Surrogate-model predictions

formula	space group	system	functional	migration barrier [eV]
SiC (silicon carbide)	F-43m	diffusion of the La_C-Vac_C complex, 3C, q = +3	estimated r²SCAN	5.87
ZrO2	P21/c	Fe migration by the vacancy mechanism, monoclinic, on Zr's site, paired with a vacancy of Zr, charge 0	ML-predicted r²SCAN	3.08